Q: What does ML-HSE06 give for Ba2PrRhO6 (Fm-3m) (remark: 4f levels left out)?
A: The estimated band gap Eg is 0.73 eV.

Task: estimate the ML-HSE06 result for Ge13Si16P3 (P1).
Answer: estimated band gap Eg 0.00 eV

Task: estimate the ML-HSE06 result for YZn8Ti7F48 (R-3).
Answer: estimated band gap Eg 0.00 eV

Task: estimate the ML-HSE06 result for RbK2LuV2O8 (P-3m1).
Answer: estimated band gap Eg 4.98 eV

Task: estimate the ML-HSE06 result for K3LiCe2S6 (C2/m).
Answer: estimated band gap Eg 2.50 eV

Task: estimate the ML-HSE06 result for LuAlGeO5 (Amm2).
Answer: estimated band gap Eg 5.17 eV

Task: estimate the ML-HSE06 result for AuGa15Cu8P8 (C2).
Answer: estimated band gap Eg 0.00 eV

Q: What does ML-HSE06+D3 give for Ca3Cu2O6 (Cmmm)?
A: The estimated band gap Eg is 1.98 eV.